Machine-learning estimates, not calculations

{"formula": "m-ZrO2", "case": "magnesium in place of one zirconium atom next to an extra, interstitial nickel atom", "xc": "ML-HSE06", "remark": "shallow levels aren't counted", "0/-1 level relative to the VBM [eV]": 2.71}
{"formula": "monoclinic HfO2", "case": "complex of molybdenum on the hafnium site and an oxygen interstitial", "xc": "ML-estimated HSE06", "remark": "shallow levels aren't counted", "thermodynamic 0/-1 level above the valence band [eV]": 3.1}
{"formula": "4H-SiC", "case": "F interstitial and a vacancy left by a missing C atom side by side", "xc": "surrogate HSE06", "remark": "shallow levels aren't counted", "(+3/+2) level measured from the valence band maximum [eV]": 0.43}
{"formula": "wurtzite AlN", "sg": "P63mc", "case": "complex of Re at a site normally held by Al and Mn occupying one Al site at nearest-neighbour separation", "xc": "ML-HSE06", "remark": "shallow levels aren't counted", "E(+1/0) − E_VBM [eV]": 2.43}